# Approximate values from a learned model (not calculations)

Formula	Space group	Case	Theory	Remark	Result
amorphous SiBaMgOxNy (Si:Ba:Mg = 79:12:9, O:N = 51:49)	-	-	ML-r2SCAN+rVV10	a learned potential made the glass	mean coordination of the cations 4.51
monoclinic Ti9Ca10H4O26	Pm	(011)-oriented surface, from the bulk band edges	ML-HSE06	-	electron affinity (EA) 2.71 eV